All values below are estimates from a machine-learned model of what the named method would give, not calculations or measurements. Some random noise has been added.

Next is GeO2 (P3121) with the Nb_Ge substitutional defect sitting right next to the Fe interstitial, where surrogate HSE06 puts the binding energy (neutral pair relative to its separate neutral parts, positive if bound) at 0.8 eV.
Note on the Nb(110)-on-anti-CdI2-type Ta2C(01-11) interface carrying B at 0.75 monolayer coverage (remark: not checked against measurements): work of adhesion (energy per area to part the interface into relaxed surfaces, leaving the impurity where the energy is lower) with surrogate r2SCAN is 4.60 J/m2.
Going by surrogate HSE06, the total binding energy (neutral cluster relative to all its separate neutral parts, positive if bound) for the dopant-decorated vacancy SZn2V in Ge should be 4.2 eV.
The binding energy (energy released when two neutral defects form a neutral pair) that surrogate HSE06 assigns to the first-neighbour pair formed by an interstitial Al atom and one Te atom in place of a host O atom in ZrO2 is -0.3 eV.
Applied to the Tl(0001)/ruthenium diboride-type OsB2(110) stack with 6.7e14 Cl atoms per square centimetre between the layers (remark: not checked against measurements), surrogate r2SCAN gives the film-substrate work of separation (including relaxation, with the impurity remaining on the surface where it is more stable) as 0.0 J/m².
What does surrogate HSE06 give for the pairing energy (isolated neutral defects minus neutral pair, positive if bound) of H on the Si sublattice directly beside an interstitial Li atom in Si (Fd-3m)? 1.7 eV.
Within surrogate HSE06, the neutral-state binding energy for ZnTe (F-43m) with the Zr_Zn substitutional defect sitting right next to N substituting for Te comes to 3.57 eV.
If surrogate r2SCAN is used for the H interstitial where Er5Si3 meets Si(001) (remark: an idealized interface), the resulting segregation energy per atom (most stable interface position minus a position inside the semiconductor) is -1.3 eV.
With surrogate HSE06, the pair binding energy (neutral charge states, negative if unbound) for a single Nb atom replacing Si and one Se atom in place of a host Si atom side by side in SiGe (F-43m) is about 1.30 eV.
The predicted pairwise binding energy for Ge with substitutional Cl sitting right next to W occupying one Ge site (remark: all defects neutral), using surrogate HSE06, is about 1.9 eV.
For W(110) in contact with WC-ended ζ-Fe2N-type W2C(110) across an interface containing O at a dose of 2.5e14 cm^-2 (remark: not checked against measurements), surrogate r2SCAN gives the work of separation (relaxed separated slabs minus the joined interface, per unit area, with the impurity on its preferred side) as 3.72 J/m2.
When S at a site normally held by O next to Ba at a site normally held by Ge in quartz-type GeO2 is treated with surrogate HSE06, the neutral-pair binding energy (positive when the pair is more stable than its separate neutral parts) is 2.53 eV.
System: Be on a host lattice site at the junction of NbNi3 and SiGe(001) (remark: an idealized interface); functional: surrogate r2SCAN; segregation energy (minimum dopant energy over interface sites minus its energy within the semiconductor): -1.0 eV.
